Compound	Space group	Theory	Sunlight absorbed by an opaque piece [%]
monoclinic Au1 Cr4 Sc5	Cm, monoclinic	ML-DFT (r2SCAN)	48.1
monoclinic C5 Ta1 V5	C2/m, monoclinic	ML-DFT (r2SCAN)	43.0
rhombohedral ordered BiSb<sub>0.5</sub>As<sub>0.5</sub>	R-3m, rhombohedral	ML-r2SCAN+rVV10	12.6
tetragonal Cu4 Mg1 Si5	P4/mmm, tetragonal	ML-DFT (r2SCAN)	33.1
WMn2Ir2	C2/m	ML-DFT (r2SCAN)	38.3
rhombohedral Ca2 La1 N1	R-3m, rhombohedral	ML-r2SCAN+rVV10	51.6
tetragonal Cr1 Ni12 Si3	P4/mmm, tetragonal	ML-DFT (r2SCAN)	34.1
monoclinic La4 Rh1 Te3	P2/c, monoclinic	ML-r2SCAN+rVV10	65.6
monoclinic Ir1 Sb4 Zn1	C2/m, monoclinic	ML-DFT (r2SCAN)	42.3
orthorhombic Bi1 Ca2 Ni2	Cmmm, orthorhombic	ML-r2SCAN+rVV10	44.2
rhombohedral Ga3 Mg1	R-3m, rhombohedral	ML-DFT (r2SCAN)	13.3
hexagonal Fe1 In3 Sr2	P6<sub>3</sub>/mmc, hexagonal	ML-DFT (r2SCAN)	40.3
tetragonal Al1 Pt5 Zr2	I4mm, tetragonal	ML-DFT (r2SCAN)	46.5
Sr3RhAg	P21/m	ML-DFT (r2SCAN)	45.4
YCu2Ag	R-3m	ML-DFT (r2SCAN)	32.4
trigonal B2 Ge1 Ir5 Sc2	P3, trigonal	ML-DFT (r2SCAN)	48.8
orthorhombic Ag1 Os9 Zn2	Cmmm, orthorhombic	ML-DFT (r2SCAN)	31.8
V4AlSn	P4/mmm	ML-DFT (r2SCAN)	47.4
rhombohedral Ge2 Pd4 Pt1 Sr1	R-3m, rhombohedral	ML-DFT (r2SCAN)	38.9
hexagonal Co1 Fe1 Ge8 Ni14 Si8	P-6m2, hexagonal	ML-DFT (r2SCAN)	44.7
Zr3Ir2PdZn3	P-62m	ML-DFT (r2SCAN)	40.2
hexagonal Ge3 Sc1	P6<sub>3</sub>/mmc, hexagonal	ML-DFT (r2SCAN)	28.4
La2Pt2Rh	P4/mbm	ML-DFT (r2SCAN)	44.2
tetragonal Ir2 Pd8 Pt12 Rh3	P4mm, tetragonal	ML-DFT (r2SCAN)	19.0